Estimated by a model fitted to DFT

## LiPb(10-11) [R-3m] with a LaMg2(100) [Fd-3m] overlayer
ML-r2SCAN+rVV10 results
interface separation energy: 1.68 J m-2

## SrCO3(100) [Pnma] with a TiAlN2(001) [P4/mmm] [rock salt (100)] overlayer
ML-r2SCAN+rVV10 results
remark: this method failed a lab check: work of separation
interface separation energy: 1.14 J m-2

## Pmmn Ag3Sn(001) on Fd-3m Ti2C(100)
ML-r2SCAN+rVV10 results
interface separation energy: 2.36 J m-2

## Ca2SnO4(010) [Pbam] with a SrGa4(101) [I4/mmm] overlayer
ML-r2SCAN+rVV10 results
remark: this method failed a lab check: work of separation
interface separation energy: 2.04 J m-2

## Ba3V2O8(0001) [R-3m] with a Nb5Te4(100) [I4/m] overlayer
ML-r2SCAN+rVV10 results
remark: this method failed a lab check: work of separation
interface separation energy: 0.24 J m-2

## Pb2ZrTiO6(100) [I4mm] [perovskite (110)] with a Co2MnAl(100) [Fm-3m] overlayer
ML-r2SCAN+rVV10 results
remark: this method failed a lab check: work of separation
interface separation energy: 2.13 J m-2

## CaCO3(10-14) [R-3c] with a PdCoO2(0001) [R-3m] overlayer
ML-r2SCAN+rVV10 results
remark: this method failed a lab check: work of separation
interface separation energy: 1.44 J m-2

## Mo3Si(100) [Pm-3n] with an YNi2(110) [Fd-3m] overlayer
ML-r2SCAN+rVV10 results
interface separation energy: 4.28 J m-2

## AgI(110) [F-43m] with a Pa(101) [I4/mmm] overlayer
ML-r2SCAN+rVV10 results
remark: this method failed a lab check: work of separation
interface separation energy: 1.65 J m-2

## TaN(100) [Fm-3m] with a NbAs2(20-1) [C2/m] overlayer
ML-r2SCAN+rVV10 results
interface separation energy: 2.18 J m-2

## Ca2Sn(100) [Pnma] with a ScNbO4(010) [P2/c] overlayer
ML-r2SCAN+rVV10 results
interface separation energy: 1.19 J m-2

## P63/mmc AuSn(0001) on Im-3m W(100)
ML-r2SCAN+rVV10 results
interface separation energy: 3.58 J m-2

## NbN(001)/Al(001) interface
ML-r2SCAN+rVV10 results
remark: this method has passed no lab check, and failed one on pairs that react
work of interfacial separation per unit area: 1.69 J m-2

## BaAu2O4(101) [I41/a] with an InTe(100) [Fm-3m] overlayer
ML-r2SCAN+rVV10 results
remark: this method failed a lab check: work of separation
interface separation energy: 0.89 J m-2

## Bi(0001) on RhSi(001) (FeSi structure)
ML-r2SCAN+rVV10 results
remark: this method has passed no lab check, and failed one on pairs that react
work of interfacial separation per unit area: 0.97 J m-2

## Fm-3m NdSe(100) on I4/mmm Hf3Te2(001)
ML-r2SCAN+rVV10 results
interface separation energy: 0.61 J m-2